Estimates for ideal, clean interfaces

Q: What does estimated r2SCAN+rVV10 give for Pbam Ru5Si3(010) on Im-3m Na(100)?
A: The work of separation W<sub>sep</sub> is 1.6 J m-2.

Task: estimate the estimated r2SCAN+rVV10 result for a Bi(0001)/TiB<sub>2</sub>(0001) junction.
Answer: work of separation W<sub>sep</sub> 2.2 J m-2

Q: What does estimated r2SCAN+rVV10 give for I4/mmm TiAl3(112) on C2/c CaAl4O7(110) (remark: this method failed a lab check: work of separation)?
A: The work of separation W<sub>sep</sub> is 1.6 J m-2.

Task: estimate the estimated r2SCAN+rVV10 result for a ThTe(100)/HfN(100) junction.
Answer: work of separation W<sub>sep</sub> 2.4 J m-2

Q: What does estimated r2SCAN+rVV10 give for a Zr<sub>2</sub>Se(010)/hexagonal CdSe(10-10) junction (remark: this method failed a lab check: work of separation)?
A: The work of separation W<sub>sep</sub> is 1.6 J m-2.

Q: What does estimated r2SCAN+rVV10 give for P-6m2 NbN(10-10) on Im-3m W(110)?
A: The work of separation W<sub>sep</sub> is 3.7 J m-2.

Q: What does estimated r2SCAN+rVV10 give for a PdCu<sub>3</sub>(100)/CaS(100) junction (remark: this method failed a lab check: work of separation)?
A: The work of separation W<sub>sep</sub> is 1.1 J m-2.

Task: estimate the estimated r2SCAN+rVV10 result for a Sr<sub>3</sub>SnO(100)/triclinic HfZrO<sub>4</sub>(101) [baddeleyite (-101)] junction (remark: this method failed a lab check: work of separation).
Answer: work of separation W<sub>sep</sub> 1.4 J m-2

Q: What does estimated r2SCAN+rVV10 give for a Ta<sub>5</sub>Si<sub>3</sub>(101)/Cr<sub>2</sub>O<sub>3</sub>(01-12) junction (remark: this method failed a lab check: work of separation)?
A: The work of separation W<sub>sep</sub> is 2.8 J m-2.

Task: estimate the estimated r2SCAN+rVV10 result for a Nb<sub>3</sub>Au(111)/Li<sub>3</sub>P(10-10) junction (remark: this method failed a lab check: work of separation).
Answer: work of separation W<sub>sep</sub> 2.1 J m-2

Q: What does estimated r2SCAN+rVV10 give for P63/mmc Zn(0001) on Pm-3m LaCd(110)?
A: The work of separation W<sub>sep</sub> is 1.9 J m-2.

Task: estimate the estimated r2SCAN+rVV10 result for P63/m Nb3Se4(11-20) on P-31m CdAs2O6(10-10) (remark: this method failed a lab check: work of separation).
Answer: work of separation W<sub>sep</sub> 1.5 J m-2

Q: What does estimated r2SCAN+rVV10 give for a film of Zn(0001) on HfN(110) (rock salt type) (remark: this method has passed no lab check, and failed one on pairs that react)?
A: The work of separation W<sub>sep</sub> is 2.3 J m-2.

Task: estimate the estimated r2SCAN+rVV10 result for a HfC(100)/NbRu(110) junction.
Answer: work of separation W<sub>sep</sub> 3.8 J m-2

Task: estimate the estimated r2SCAN+rVV10 result for a Ni<sub>2</sub>Si(100)/HoRh(110) junction.
Answer: work of separation W<sub>sep</sub> 3.5 J m-2

Q: What does estimated r2SCAN+rVV10 give for a ThRh<sub>3</sub>(100)/NbB<sub>2</sub>(0001) junction?
A: The work of separation W<sub>sep</sub> is 5.8 J m-2.

Task: estimate the estimated r2SCAN+rVV10 result for an OsP<sub>2</sub>(101)/cubic GeTe(100) junction.
Answer: work of separation W<sub>sep</sub> 1.7 J m-2

Task: estimate the estimated r2SCAN+rVV10 result for an AuSn(10-10)/TbTe(100) junction.
Answer: work of separation W<sub>sep</sub> 1.1 J m-2

Task: estimate the estimated r2SCAN+rVV10 result for a CrB(010)/PrMg(110) junction.
Answer: work of separation W<sub>sep</sub> 3.2 J m-2

Task: estimate the estimated r2SCAN+rVV10 result for Fm-3m Th(111) on Fm-3m PaN(100).
Answer: work of separation W<sub>sep</sub> 2.2 J m-2

Task: estimate the estimated r2SCAN+rVV10 result for Fm-3m Co2MnSi(111) on P4/mmm TiAl(110).
Answer: work of separation W<sub>sep</sub> 4.1 J m-2

Task: estimate the estimated r2SCAN+rVV10 result for a ZrSe<sub>2</sub>(0001)/ZnO(0001)A junction.
Answer: work of separation W<sub>sep</sub> 1 J m-2

Task: estimate the estimated r2SCAN+rVV10 result for P6/mmm AlB2(10-12) on I-42d CdSiAs2(101) (remark: this method failed a lab check: work of separation).
Answer: work of separation W<sub>sep</sub> 0.9 J m-2

Q: What does estimated r2SCAN+rVV10 give for a VRh<sub>3</sub>(100)/bcc W(110) junction?
A: The work of separation W<sub>sep</sub> is 6.3 J m-2.

Q: What does estimated r2SCAN+rVV10 give for Pnma BiF3(101) on P63mc CdS(10-10)?
A: The work of separation W<sub>sep</sub> is 0.6 J m-2.

Q: What does estimated r2SCAN+rVV10 give for a film of Pb(001) on SrMoO<sub>4</sub>(001) (scheelite type) (remark: this method failed a lab check: a work of adhesion's change between two substrates)?
A: The work of separation W<sub>sep</sub> is 0.3 J m-2.

Q: What does estimated r2SCAN+rVV10 give for a δ-NbN(100)/PdAs<sub>2</sub>(100) junction?
A: The work of separation W<sub>sep</sub> is 2 J m-2.

Task: estimate the estimated r2SCAN+rVV10 result for Fm-3m Rh(100) on Pm-3m MgAu(100).
Answer: work of separation W<sub>sep</sub> 3.7 J m-2

Task: estimate the estimated r2SCAN+rVV10 result for a ZrMo<sub>2</sub>(100)/Re(10-11) junction.
Answer: work of separation W<sub>sep</sub> 5.4 J m-2

Task: estimate the estimated r2SCAN+rVV10 result for a film of CoAl(110) on MgF<sub>2</sub>(100) (rutile type) (remark: this method failed a lab check: a work of adhesion's change between two substrates).
Answer: work of separation W<sub>sep</sub> 0.4 J m-2

Q: What does estimated r2SCAN+rVV10 give for an AuZn(110)/Ca<sub>4</sub>As<sub>2</sub>O(101) junction (remark: this method failed a lab check: work of separation)?
A: The work of separation W<sub>sep</sub> is 1.4 J m-2.

Task: estimate the estimated r2SCAN+rVV10 result for a CoAl(110)/Cs<sub>2</sub>O(0001) junction (remark: this method failed a lab check: work of separation).
Answer: work of separation W<sub>sep</sub> 0.5 J m-2